Approximate values from a learned model for known or invented materials (not simulated directly):

When CaHg2MgF8 (calcium mercury magnesium fluoride) (#119) is calculated with ML-r²SCAN shifted to the HSE06 gap, the refractive index n in the crystallographic c direction at λ = 589 nm is 1.63. When SiF4 (#62) is calculated with ML-r²SCAN+U+rVV10 shifted to the HSE06 gap, the refractive index n in the crystallographic c direction at λ = 589 nm is 1.34. When LaAg2BiO2Se2 (P4mm) is calculated with ML-r²SCAN shifted to the HSE06 gap, the refractive index n in the crystallographic c direction at λ = 589 nm is 3.28. We ran ML-r²SCAN+U shifted to the HSE06 gap on Pb2TiBaO6 (C2) and found that its refractive index n in the crystallographic c direction at λ = 589 nm is 2.60. When Zn2(SO3)F2 (#62) is calculated with ML-r²SCAN shifted to the HSE06 gap, the refractive index n in the crystallographic c direction at λ = 589 nm is 1.70. We ran ML-r²SCAN shifted to the HSE06 gap on LiVTeS (#186) and found that its refractive index n in the crystallographic c direction at λ = 589 nm is 2.83. When PaO2Br (#63) is calculated with ML-r²SCAN+rVV10 shifted to the HSE06 gap, the refractive index n in the crystallographic c direction at λ = 589 nm is 2.19. When AuAlTe2 (gold aluminum telluride) (#60) is calculated with ML-r²SCAN+rVV10 shifted to the HSE06 gap, the refractive index n in the crystallographic c direction at λ = 589 nm is 3.37.